FeCuCO3F2 in Pbcm, 300 K / ML-r2SCAN / median lifetime of heat-carrying phonons: 3.85 ps
KAgMnI4 in I-4, at 300 K / ML-r²SCAN+U+rVV10 / median lifetime of heat-carrying phonons: 5.7 ps
K6MgH8 in Fm-3m, at 300 K / ML-r²SCAN+rVV10 / median lifetime of heat-carrying phonons: 12.5 ps
CdHfB7TeN5O9 in P21/c, 300 K / ML-r2SCAN / median lifetime of heat-carrying phonons: 4.5 ps
Sr5ZrTi4O15 in Cmmm, at 300 K / ML-r²SCAN+U / median lifetime of heat-carrying phonons: 0.82 ps
MgCaS2 in Pna21, 300 K / ML-r2SCAN / median lifetime of heat-carrying phonons: 7.4 ps
Ce2CaO5 in Cmcm, 300 K / ML-r2SCAN / median lifetime of heat-carrying phonons: 8.9 ps
Ni13Ta6O34 in Pbcn, 300 K / ML-r²SCAN+U / median lifetime of heat-carrying phonons: 16.6 ps
Hf2Ti9Mn6Nb3O36 in P1, at 300 K / ML-r²SCAN+U / median lifetime of heat-carrying phonons: 9.1 ps
ZnCd4HgTe2Se4 in P1, 300 K / ML-r²SCAN+rVV10 / median lifetime of heat-carrying phonons: 23.7 ps
CuCrO4 in Cmcm, at 300 K / ML-r²SCAN+U / median lifetime of heat-carrying phonons: 6.8 ps
ZnNiP2O7 in P321, 300 K / ML-r²SCAN+U / median lifetime of heat-carrying phonons: 8.0 ps